Estimated by a model fitted to DFT

I4/mmm La2BiO2(101) on Pnma SrCaGe(001); ML-predicted r2SCAN+rVV10 (remark: this method failed a lab check: work of separation); ideal work of separation (W_sep): 1.27 J m-2
Fm-3m Ir(110) on Pm-3m ScPd3(110); ML-predicted r2SCAN+rVV10; ideal work of separation (W_sep): 5.39 J m-2
PtAs2(110)/SiC(110) [F-43m] junction; ML-predicted r2SCAN+rVV10; ideal work of separation (W_sep): 3.09 J m-2
Ba3SnO(110)/LiO(0001) junction; ML-predicted r2SCAN+rVV10 (remark: this method failed a lab check: work of separation); ideal work of separation (W_sep): 1.15 J m-2
Co(0001) coating on rutile-structured GeO2(101); ML-predicted r2SCAN+rVV10 (remark: this method failed a lab check: a work of adhesion's change between two substrates); separation work: 1.97 J m-2
Pt(111)/Ba2CaWO6(110) junction; ML-predicted r2SCAN+rVV10 (remark: this method failed a lab check: work of separation); ideal work of separation (W_sep): 1.43 J m-2
β-Co(100)/BaBr2(100) junction; ML-predicted r2SCAN+rVV10 (remark: this method failed a lab check: work of separation); ideal work of separation (W_sep): 0.74 J m-2
Li(110)/Ti8Se3(001) junction; ML-predicted r2SCAN+rVV10; ideal work of separation (W_sep): 1.58 J m-2
I41/amd CaCrO4(110) on I41/amd YPO4(110); ML-predicted r2SCAN+rVV10; ideal work of separation (W_sep): 0.93 J m-2
La2Pd2O5(100)/ZnO(0001)A junction; ML-predicted r2SCAN+rVV10; ideal work of separation (W_sep): 1.58 J m-2
Pm-3m Ni3Si(110) on Pm-3m ScPt3(111); ML-predicted r2SCAN+rVV10; ideal work of separation (W_sep): 4.11 J m-2
Ca3WO6(010)/CdTe(110) junction; ML-predicted r2SCAN+rVV10; ideal work of separation (W_sep): 0.52 J m-2
PtSi(100)/CsAu(100) junction; ML-predicted r2SCAN+rVV10 (remark: this method failed a lab check: work of separation); ideal work of separation (W_sep): 1.29 J m-2
Ti(10-11)/MgH2(101) junction; ML-predicted r2SCAN+rVV10 (remark: this method failed a lab check: work of separation); ideal work of separation (W_sep): 2.3 J m-2
BeO(11-20)/LuNbO4(110) junction; ML-predicted r2SCAN+rVV10; ideal work of separation (W_sep): 1.07 J m-2
Pd(001) on YAlO3(100) (orthorhombic perovskite structure); ML-predicted r2SCAN+rVV10 (remark: this method failed a lab check: a work of adhesion's change between two substrates); separation work: 1.46 J m-2
Pm-3m CuAu3(111) on Pm-3m TmIn3(111); ML-predicted r2SCAN+rVV10; ideal work of separation (W_sep): 2.18 J m-2
AgAlSe2(101)/SnF3(100) junction; ML-predicted r2SCAN+rVV10; ideal work of separation (W_sep): 0.57 J m-2
TmN(100)/Rb2SnCl6(100) junction; ML-predicted r2SCAN+rVV10; ideal work of separation (W_sep): 0.25 J m-2
Zr5Si3(10-10)/Ru(0001) junction; ML-predicted r2SCAN+rVV10; ideal work of separation (W_sep): 4.84 J m-2
Ti3AlC(111)/LaH2(111) junction; ML-predicted r2SCAN+rVV10; ideal work of separation (W_sep): 2.38 J m-2
GaAsO4(0001)/SrMg2N2(0001) junction; ML-predicted r2SCAN+rVV10; ideal work of separation (W_sep): 1.94 J m-2
LiAlGe(110)/K3OI(110) junction; ML-predicted r2SCAN+rVV10; ideal work of separation (W_sep): 0.48 J m-2
BaCO3(101)/TmOI(001) junction; ML-predicted r2SCAN+rVV10; ideal work of separation (W_sep): 0.23 J m-2